# Estimates from a network trained on simulations for known or invented materials (not first-principles results)

In₃Ir on top of amorphous SiO₂; ML-r²SCAN (remark: a learned potential made the glass); unrelaxed work of separation: 0.1 J m⁻²
crystalline Mo₃NbC₄ on top of amorphous Al₂O₃; ML-r²SCAN (remark: a learned potential made the glass); unrelaxed work of separation: 0.9 J m⁻²
Mn₃La on top of amorphous HfSiO₄; ML-r²SCAN (remark: a learned potential made the glass); unrelaxed work of separation: 2.0 J m⁻²
Ta3Ni on amorphous HfSiO4; ML-r²SCAN (remark: a learned potential made the glass); unrelaxed work of separation: 2.1 J m⁻²
OsRu on top of amorphous HfO₂; ML-r²SCAN (remark: a learned potential made the glass); unrelaxed work of separation: 2.2 J m⁻²
La₃Ta on top of amorphous SiO₂; ML-r²SCAN (remark: a learned potential made the glass); unrelaxed work of separation: 2.8 J m⁻²
crystalline Pt₃Tc on top of amorphous HfO₂, interfacial oxygen 7 nm⁻²; ML-r²SCAN (remark: a learned potential made the glass); unrelaxed work of separation: 2.3 J m⁻²
crystalline Hf₃Nb on top of amorphous Al₂O₃, interfacial oxygen 2 nm⁻²; ML-r²SCAN (remark: a learned potential made the glass); unrelaxed work of separation: 3.4 J m⁻²
crystalline LaPtC₂ on top of amorphous HfO₂; ML-r²SCAN (remark: a learned potential made the glass); unrelaxed work of separation: 2.4 J m⁻²
crystalline RuIr on top of amorphous Al₂O₃; ML-r²SCAN (remark: a learned potential made the glass); unrelaxed work of separation: 1.3 J m⁻²
GaHf on amorphous HfO2; ML-r²SCAN (remark: a learned potential made the glass); unrelaxed work of separation: 2.4 J m⁻²
crystalline IrMo on top of amorphous HfO₂, interfacial oxygen 7 nm⁻²; ML-r²SCAN (remark: a learned potential made the glass); unrelaxed work of separation: 2.7 J m⁻²